Surrogate-model predictions

Au (111) grown on Ba5Ta4O15 (0001) was studied in surrogate r2SCAN+rVV10 (remark: this method failed a lab check: work of separation), where its work of separation equals 0.58 J/m². Within surrogate r2SCAN+rVV10, GaSb (100) grown on GeS (100) is found to have a work of separation of 0.39 J/m². Within surrogate r2SCAN+rVV10, Pm-3m RuAl(100) on P-6m2 NbN(10-11) is found to have a work of separation of 5.07 J/m². Within surrogate r2SCAN+rVV10, Pnma Co2Si(100) on Pcca BiGaO3(100) (remark: this method failed a lab check: work of separation) is found to have a work of separation of 2.02 J/m². Within surrogate r2SCAN+rVV10, the Cd (0001)/OsO2 (110) interface (remark: this method has passed no lab check, and failed one on pairs that react) is found to have a work of separation of 1.34 J/m². Mo (110) grown on Cu2O (110) was studied in surrogate r2SCAN+rVV10 (remark: this method failed a lab check: work of separation), where its work of separation equals 2.78 J/m². the Al (001)/TiC (110) interface was studied in surrogate r2SCAN+rVV10 (remark: this method has passed no lab check, and failed one on pairs that react), where its work of separation equals 3.73 J/m². Ti (10-10) grown on Sr2GeSe4 (100) was studied in surrogate r2SCAN+rVV10 (remark: this method failed a lab check: work of separation), where its work of separation equals 2.37 J/m². CuCl (110) grown on CaF2 (110) was studied in surrogate r2SCAN+rVV10, where its work of separation equals 0.45 J/m². TaO2 (100) grown on ScAlN2 (010) [wurtzite (10-10)] was studied in surrogate r2SCAN+rVV10 (remark: this method failed a lab check: work of separation), where its work of separation equals 2.57 J/m². Within surrogate r2SCAN+rVV10, SiC (110) [F-43m] grown on Bi2SiO5 (100) is found to have a work of separation of 3.08 J/m². β-Co (111) grown on LaGa2 (10-12) was studied in surrogate r2SCAN+rVV10, where its work of separation equals 2.66 J/m². I41/amd Sn(100) on F-43m ThNiSn(110) was studied in surrogate r2SCAN+rVV10 (remark: this method failed a lab check: work of separation), where its work of separation equals 1.77 J/m². P42/mnm TaO2(100) on R-3m Ti5Al2C3(0001) was studied in surrogate r2SCAN+rVV10, where its work of separation equals 3.23 J/m². Within surrogate r2SCAN+rVV10, Ru (10-10) grown on Ti (10-10) is found to have a work of separation of 5.98 J/m². Within surrogate r2SCAN+rVV10, HfW2 (100) grown on ScB2 (11-20) is found to have a work of separation of 5.46 J/m². LaZn (110) grown on Cu2SiS3 (010) was studied in surrogate r2SCAN+rVV10 (remark: this method failed a lab check: work of separation), where its work of separation equals 2 J/m². Ta2Si (112) grown on rhombohedral Ga2O3 (0001) was studied in surrogate r2SCAN+rVV10 (remark: this method failed a lab check: work of separation), where its work of separation equals 3.08 J/m². P-6m2 WN(0001) on Pbam Y4C5(010) was studied in surrogate r2SCAN+rVV10, where its work of separation equals 4.09 J/m². Within surrogate r2SCAN+rVV10, FeNi (001) grown on Tc (10-10) is found to have a work of separation of 4.87 J/m². TaAs (001) grown on AlN (10-10) was studied in surrogate r2SCAN+rVV10 (remark: this method failed a lab check: work of separation), where its work of separation equals 2.76 J/m². Within surrogate r2SCAN+rVV10, Pnma Sb2S3(100) on P63mc PbI2(0001) [4H polytype] is found to have a work of separation of 0.16 J/m². LaCu2 (0001) grown on HfIr3 (111) was studied in surrogate r2SCAN+rVV10, where its work of separation equals 3.53 J/m². I4/m Nb5Te4(100) on P6/mmm YGa2(11-20) was studied in surrogate r2SCAN+rVV10, where its work of separation equals 0.97 J/m².